Estimated by a model fitted to DFT

Fm-3m Yb(111) on P-3m1 SiTe2(10-10) was studied in surrogate r2SCAN+rVV10, where its interface separation energy equals 2.2 J/m².
Within surrogate r2SCAN+rVV10, P-6m2 WC(10-11) on Immm Rb2PtS2(001) (remark: this method failed a lab check: work of separation) is found to have an interface separation energy of 0.4 J/m².
Within surrogate r2SCAN+rVV10, CuBS2(110) (I-42d) grown on CaSe(100) (Fm-3m) is found to have an interface separation energy of 0.3 J/m².
Within surrogate r2SCAN+rVV10, C2/c Cu6Sn5(100) on Fd-3m MgCu2(110) is found to have an interface separation energy of 2.5 J/m².
KBrO3(11-20) (R3m) grown on Sb2Te3(0001) (R-3m) was studied in surrogate r2SCAN+rVV10, where its interface separation energy equals 0.2 J/m².
Within surrogate r2SCAN+rVV10, V6Si5(110) (Ibam) grown on RuAl(111) (Pm-3m) is found to have an interface separation energy of 5.6 J/m².
LaNi2(111) (Fd-3m) grown on LiGa(100) (Fd-3m) was studied in surrogate r2SCAN+rVV10, where its interface separation energy equals 2.2 J/m².
SiGe(110) (F-43m) grown on LaN(100) (Fm-3m) was studied in surrogate r2SCAN+rVV10, where its interface separation energy equals 1.3 J/m².